Machine-learning estimates, not calculations

According to ML-HSE06, N in interstitial configuration in the +3 charge state in rhombohedral YOF has a migration energy of 1.2 eV.

At the ML-estimated HSE06 level, Ni interstitial, q = +1 in HfSiO4 in I41/amd (zircon-type) shows a migration barrier of 0.44 eV.

According to ML-r2SCAN, Co atom at an interstitial site in the +1 charge state in ZrO2 in P21/c (monoclinic) has a migration barrier of 2.84 eV.

According to ML-r2SCAN, S migration by the interstitial mechanism in Al2O3 in C2/m (θ-phase, charge +2) has a migration barrier of 0.75 eV.

According to ML-predicted r2SCAN, interstitial I carrying total charge -1 in SrTiO3 (tetragonal) has a diffusion barrier of 1.5 eV.

According to estimated r2SCAN, N_C with a neighbouring V_C [+3] in SiC in P63mc (4H) has a kinetic barrier to long-range diffusion of 4.39 eV.

According to surrogate r2SCAN, interstitially diffusing Pd with charge 0 in CdTe in F-43m (zinc-blende) has a long-range migration barrier of 0.47 eV.

According to ML-DFT-r2SCAN, interstitial vanadium diffusion in rutile tin dioxide in P4₂/mnm, #136 (+2 charge state) has a migration barrier of 0.93 eV.

At the ML-r2SCAN level, interstitial Br with charge -1 in hexagonal La2O3 shows a migration barrier of 0.92 eV.

According to surrogate r2SCAN, interstitial Ti diffusion in C in Fd-3m (diamond-cubic, charge +2) has a migration barrier of 2.34 eV.

At the estimated r2SCAN level, vacancy-mediated Br diffusion in HfO2 in Pca21 (polar orthorhombic, on O's site, paired with a vacancy of O, charge -1) shows a migration barrier of 3.16 eV.

At the surrogate r2SCAN level, interstitial I diffusion in Sc2O3 in Ia-3 (bixbyite, charge +3) shows a kinetic barrier to long-range diffusion of 1.94 eV.

According to ML-predicted r2SCAN, K_Ir bound to a nearest-neighbour Ir vacancy in fcc Ir has a migration barrier of 2.74 eV.

According to estimated r2SCAN, H(i) in the -1 charge state in GeO2 (rutile) has a migration barrier of 0.8 eV.

According to ML-estimated HSE06, substitutional Ta on the In sublattice diffusing with a In vacancy with charge -1 in In2O3 (bixbyite) has a migration barrier of 3.3 eV.

At the surrogate r2SCAN level, the interstitial Cr atom carrying total charge +1 in WS2 (bulk 2H) shows a migration barrier of 0.98 eV.